Estimates, from a fitted model

Columns: ML-estimated Debye temperature Θ_D [K]; ML-estimated incompressibility [GPa]; ML-estimated Young's modulus [GPa]; ML-estimated formation enthalpy [eV/atom]
CsCrW$_2$O$_8$ (space group C2/c, #15) 300 60 91 -2.29
SiNiS2 390 76 100 -0.63
AgCd$_2$AlTe$_4$ 170 41.6 42.1 -0.45
PrB$_2$Pd$_3$ 330 158 162 -0.57
CdFe$_2$As$_2$ 250 74 82 -0.14
MoAs 440 178 265 -0.33
NbHoP 330 126 184 -1.13
RuNbBi (space group F-43m, #216) 250 148 151 -0.17
Nd2Ga 210 49.7 63 -0.50
Ru$_{0.04}$V$_{0.76}$CoSb 360 125 163 -0.25
Sn$_2$Ru$_2$Ca (space group I4/mmm, #139) 250 97 105 -0.34
Pt$_{0.93}$Se$_{0.04}$Te$_{1.96}$ 200 61 80 -0.28
SiCo$_3$P$_{0.8}$As$_{0.2}$ 430 189 234 -0.53
Ru$_2$BaSb$_2$ (space group I4/mmm, #139) 230 65 93 -0.53
Cu$_{0.54}$Fe$_{2.46}$Si 450 167 204 -0.24
Fe$_2$Sb$_{0.6}$As$_{0.4}$ 270 115 91 -0.05
CaP$_2$ 400 50 80 -0.87
MgSrBaP$_2$ 290 43.7 71 -1.20
NaP$_4$ 280 21.2 31.5 -0.25
Bi2PdS 160 65 51 -0.33
Nb$_{0.5}$Ta$_{0.5}$B$_2$ 730 310 545 -0.70
AlRb$_2$Sb$_2$ 150 18.1 20.4 -0.53
La$_3$Se$_2$O$_9$ 350 96 105 -2.65
Ni(SbSe2)2 (space group Pnma) 180 35.9 40.4 -0.30
AsPt 200 154 97 -0.43
W$_2$NiCl$_{14}$ 170 14.5 22.0 -0.95
Pt$_2$Ni$_5$ 360 212 214 -0.09
Zr$_5$P$_3$C 440 164 238 -1.40
AlC$_2$O$_3$ 470 38.9 66 -1.74
AgSi 310 92 103 0.09
ZnZrNi$_2$Sb$_2$ 310 101 128 -0.60
Ta$_{0.9888}$Os$_{0.0412}$Se$_2$ 200 47.8 70 -0.89